ML-r2SCAN gives a (001)-oriented surface of AlTa3O9 (No. 11) a predicted gap at face of 3.4 eV.
ML-HSE06 predicts that C10H8Cu3I3Sb2S (No. 2) has a predicted least direct gap with spin-orbit coupling of 2.1 eV.
ML-r2SCAN predicts that Sc2IrAu6 (No. 12) has an interband ε2 (5 eV) of 9.
ML-r2SCAN predicts that PtNiAl11 (No. 12) (remark: probably metallic, and in good metals electrons carry most of the heat) has a minimum lattice thermal conductivity of 1.1 W/(m K).
ML-r2SCAN gives Ti7RuO16 (No. 1) a total infrared intensity of 48618 km/mol.
ML-r2SCAN predicts that Ca2Cu5Sc2 (No. 123) has an interband ε2 (1.5 eV) of 15.
ML-r2SCAN predicts that PbHfCO5 (No. 15) has a predicted least direct gap with spin-orbit coupling of 3.8 eV.
ML-r2SCAN predicts that NbAsH2Se2S2 (No. 15) has a total infrared intensity of 3571 km/mol.